Q: What does ML-r2SCAN meta-GGA give for Ti15MnGe16 in Cm?
A: The estimated bandgap energy is 0.0 eV.

Task: estimate the ML-r2SCAN+rVV10 result for SiCaZrO$_x$ glass (Si:Ca:Zr = 62:23:15) (remark: a learned potential made the glass).
Answer: ΔE$_{form}$ -3.2 eV/atom

Q: What does ML-r2SCAN+rVV10 give for Si-Mg-O-N glass (cation ratio Si:Mg = 92:8, N/(N+O) = 0.15) (remark: a learned potential made the glass)?
A: The ΔE$_{form}$ is -2.6 eV/atom.

Task: estimate the ML-r2SCAN meta-GGA result for a NbPt$_2$/InAs(001) Schottky junction.
Answer: areal energy density of the interface 1.1 J/m²

Q: What does ML-HSEsol give for Np$_8$PbBe$_{15}$Al$_8$Te$_{32}$ in P-4?
A: The estimated bandgap energy is 1.0 eV.

Q: What does ML-r2SCAN+rVV10 with HSE06 band edges give for Sb$_2$Te$_3$(0001)/CaZnF$_4$(001)?
A: The valence-band offset (film minus the substrate) is 5.4 eV.

Task: estimate the ML-r2SCAN+rVV10 result for the (211) surface of Ca-Ga compound Ca$_5$Ga$_3$ in I4/mcm.
Answer: surface formation energy 0.8 J/m²

Task: estimate the ML-HSE06 hybrid DFT result for NaHSO$_4$ in Immm.
Answer: clamped-ion dielectric permittivity ε(∞) 2.1